Surrogate-model predictions

Crystal & Functional & Remark & Work of separation W$_{sep}$ [J/m²] \\
\hline
orthorhombic HfTe$_5$(010) grown on cubic MgPd(111) & surrogate r2SCAN+rVV10 & - & 1.14 \\
Pm-3m ThTe(111) on Pm-3m NdHg(111) & surrogate r2SCAN+rVV10 & - & 2.32 \\
cubic LaBi(100) grown on tetragonal V$_5$Si$_3$(100) & surrogate r2SCAN+rVV10 & - & 2.34 \\
cubic Al(100) grown on orthorhombic HfGe$_2$(010) & surrogate r2SCAN+rVV10 & - & 2.3 \\
hexagonal Pm(0001) grown on hexagonal Os(10$\bar{1}$0) & surrogate r2SCAN+rVV10 & - & 4.1 \\
trigonal ZrTe$_2$(0001) grown on cubic Cr$_3$Si(111) & surrogate r2SCAN+rVV10 & - & 1.54 \\
cubic Li(111) grown on cubic Pd$_3$Sn(111) & surrogate r2SCAN+rVV10 & - & 2.15 \\
cubic Ag$_2$MoO$_4$(111) grown on cubic ScN(100) & surrogate r2SCAN+rVV10 & - & 1.08 \\
cubic ZrN(100) grown on orthorhombic CaPtO$_3$(001) & surrogate r2SCAN+rVV10 & this method failed a lab check: work of separation & 2.62 \\
cubic Ir(111) grown on GaSe(0001) (P6$_3$/mmc) & surrogate r2SCAN+rVV10 & this method failed a lab check: work of separation & 0.98 \\
orthorhombic Ir$_3$Si$_4$(100) grown on cubic LaRh$_2$(100) & surrogate r2SCAN+rVV10 & - & 3.84 \\
Fm-3m Rh(111) on P6/mmm ZrB2(11-20) & surrogate r2SCAN+rVV10 & - & 5.21 \\